At the ML-r²SCAN+rVV10 level, tetragonal ZrSiS(001) deposited on hexagonal ZrB2(11-20), fit 2 shows a Φ(ZrSiS) − Φ(ZrB2) of 0.63 eV.